Properties predicted by machine learning for real and hypothetical materials (not simulated directly)

When the tetragonal Rb₂SnS₅ (1 1 0) surface (I4/mcm, no. 140) (from the bulk band edges) is calculated with ML-HSE06, the ionization potential is 4.1 eV.